These calculated values have been blurred a little, so none is exact.

For a system consisting of Sb in Ir at 750 K, the approximate r2SCAN free energy of solute segregation to grain boundaries is -0.93 eV.
Approximate r2SCAN predicts the free energy of solute segregation to grain boundaries for Sn in Al at 600 K to be -0.82 eV.
Note that the approximate r2SCAN free energy of solute segregation to grain boundaries for the Ti host with Cd solute at T = 900 K is about -0.34 eV.
The approximate r2SCAN result for the free energy of solute segregation to grain boundaries of F in Cu at 450 K is about -0.8 eV.
